# Output of a DFT surrogate for known or invented materials (not calculations)

## ZnPdS2 (space group P6_3mc, #186)
ML-r²SCAN + spin-orbit coupling results
SOC-induced conduction-band spin splitting: 0.1 meV

## Ag(111) on Pd2Si(0001) (Fe2P structure)
ML-r²SCAN+rVV10 results
interfacial separation: 2.12 Å

## AuHfZn4 (space group F-43m)
ML-r²SCAN results
cohesive energy including spin-orbit coupling: 2.77 eV per atom

## CaTiO3 (space group R3m, #160), Ca(i) defect, growth conditions giving the lowest defect formation energy
ML-r²SCAN with HSE06 band edges results
remark: further charges may be stable
ΔE_f(q = +2) with the Fermi energy at the VBM: -1.77 eV

## La4Mg4AlAsPd6 (space group Pmm2)
ML-r²SCAN results
ε_2^inter(2 eV): 14.5

## C12H8F2O4Co (space group P2_1/c, #14)
ML-r²SCAN+rVV10 results
bulk modulus under hydrostatic loading: 16 GPa

## Ir3Si2 (space group P-3m1)
ML-r²SCAN results
width of the energy range where the principal components of Re ε differ in sign: 0.000 eV

## Pd3Mn3O4(BO3)2 (space group P1)
ML-r²SCAN+U shifted to the HSE06 gap results
photon energy hν at the 1 per micron onset of direct absorption: 1.27 eV